Throughout this document, values are a machine-learned model's estimates of what the named functional would produce, not calculations or measurements. Some random noise has been added.

With the surrogate r²SCAN+rVV10 functional, the work of separation (relaxed separated slabs minus the joined interface, per unit area, with the impurity on its preferred side) for TaSi2(10-11) coated with Pb(001), with 8.1e14 atoms/cm² of C at the boundary (remark: this method has passed no lab check, and failed one on pairs that react) works out to 0.8 J m⁻².
The surrogate r²SCAN+rVV10 number for the relaxed separation energy per unit area of Pb(111) bonded to Ta-terminated Ta2AlC(0001) with 12.3 F atoms per square nanometre in between (remark: this method has passed no lab check, and failed one on pairs that react) is 0.6 J m⁻².
For a system consisting of Sc5Si3 on Si(111) with C substituting for Si at the interface (remark: an idealized interface), the surrogate r2SCAN dopant segregation energy is about -1.2 eV.
Note on P on a host lattice site at the plane of contact between NbSi2 (CrSi2 type) and SiGe(001) (remark: an idealized interface): interface segregation energy (lowest-energy interface site minus semiconductor bulk site) with surrogate r2SCAN is -0.9 eV.
